Surrogate-model predictions

* HfZrO4 (Pc), complex of P substituting for O and Ti substituting for Hf, an ordered alloy: ML-estimated HSE06 pair binding energy for a Fermi level at the conduction band's bottom -0.05 eV
* monoclinic ZrO2, C at a Zr site paired with N in place of one O atom: estimated HSE06 (remark: shallow levels aren't counted) (+5/+4) level measured from the valence band maximum 0.96 eV
* α-quartz SiO2, Al substituting for Si beside Ag at a Si site: ML-estimated HSE06 pair binding energy (Ag_Si(-2) + Al_Si(-1) → Ag_Si–Al_Si(-3)) -1.17 eV
* zinc-blende ZnTe, F_Te–V_Te pair, q = +3: estimated r2SCAN migration energy 1.34 eV
* wurtzite AlN (P63mc), 1NN complex of substitutional Fe on the Al site with Cl substituting for N: ML-HSE06 binding energy (positive if they attract) (Cl_N(+1) + Fe_Al(-1) → Cl_N–Fe_Al(0)) 1.54 eV
* rock-salt MgO, Ge_Mg-Fe_i complex: ML-estimated HSE06 fixed-charge binding energy (q = 0) 0.86 eV
* rutile SnO2, nearest-neighbour configuration of Y on the Sn sublattice and the Al_Sn substitutional defect: ML-estimated HSE06 binding energy (positive if they attract) (Fermi level at the valence band's top) 0.77 eV
* rutile TiO2 (P42/mnm), nearest-neighbor pair of Fe at a Ti site and C in place of one Ti atom: ML-predicted HSE06 association energy for C_Ti(0) + Fe_Ti(-2) → C_Ti–Fe_Ti(-2) 0.36 eV
* 4H-CSi (P63mc), vanadium interstitial adjacent to a carbon-on-silicon antisite: ML-DFT-HSE06 (remark: shallow levels aren't counted) (3+/2+) thermodynamic transition level above the valence band edge 0.71 eV
* crystalline InGaZnO4, with Ga and Zn ordered in rows, Be on the Ga sublattice adjacent to Hf substituting for In: estimated HSE06 neutral complex dissociation energy 2.6 eV
* bixbyite Y2O3, complex of substitutional aluminum on the yttrium sublattice and titanium substituting for yttrium: ML-predicted HSE06 (remark: shallow levels aren't counted) transition level above valence band (0/-1) 4.96 eV
* baddeleyite-type HfO2, nearest-neighbor pair of interstitial H and Ti in place of one Hf atom: estimated HSE06 binding energy (positive if they attract) (Ti_Hf(0) + H_i(+1) → Ti_Hf–H_i(+1)) 0.2 eV
* zinc-blende GaAs, Mo on Ga's site next to P on Ga's site: ML-predicted HSE06 (remark: shallow levels aren't counted) (0/-1) level measured from the valence band maximum 1.21 eV
* C (Fd-3m), single Na interstitial as a nearest neighbour of the O-on-C substitution: ML-predicted HSE06 complex binding energy with E_F at the valence band's top -0.44 eV
* CuAu-I ordered InGaAs2, indium atom occupying an arsenic site next to niobium at an indium site, an ordered alloy: ML-estimated HSE06 binding energy (positive if they attract) (Fermi level at mid-gap) 1.42 eV
* GeO2 (P3121), W migration by the interstitial mechanism, α-quartz, charge +1: estimated r2SCAN long-range migration barrier 1.21 eV
* α-Al2O3, Ga on the Al sublattice and Ni at an interstitial site side by side: ML-HSE06 pair binding energy for a Fermi level at the conduction band's bottom 0.75 eV
* 2H-MoS2 (P63/mmc), B substituting for Mo as a nearest neighbour of the H interstitial: ML-predicted HSE06 neutral complex dissociation energy 2.19 eV
* Si-I, interstitial copper next to a Si_i interstitial: estimated HSE06 (remark: shallow levels aren't counted) transition level above valence band (+2/+1) 0.12 eV
* hexagonal La<sub>2</sub>O<sub>3</sub> (P-3m1), vanadium interstitial defect complexed with a Fe interstitial defect: surrogate HSE06 (remark: shallow levels aren't counted) transition level ε(-/2-) measured down from the CBM 0.14 eV
* tetragonal SrTiO3 (I4/mcm), N occupying one O site with one Si atom in place of a host Ti atom as its nearest neighbour: ML-HSE06 (remark: shallow levels aren't counted) energy of the +2/-1 transition below the conduction band bottom 1.64 eV
* beta-Ga2O3 (C2/m), Sn substituting for Ga paired with the Ga interstitial at nearest-neighbour distance: ML-predicted HSE06 binding energy (positive if they attract) (Sn_Ga(+1) + Ga_i(+1) + 2 e⁻ → Sn_Ga–Ga_i(0)) -0.23 eV
* β-Si3N4, nearest-neighbor pair of P replacing a Si atom and Fe at a Si site: surrogate HSE06 (remark: shallow levels aren't counted) transition level above valence band (+1/0) 0.52 eV
* cuprite Cu2O, Cd on Cu's site next to interstitial H: estimated HSE06 (remark: shallow levels aren't counted) (+2/+1) level measured from the valence band maximum 0.11 eV